Surrogate-model predictions for real and hypothetical materials (not first-principles results):

the (111) La9Nb6I9N7 surface (Cmcm) was studied in ML-r²SCAN, where its work function equals 2.9 eV.
the (20-21) Sc3GeN2 surface (P63/mmc) was studied in ML-r²SCAN, where its surface energy equals 1.6 J/m².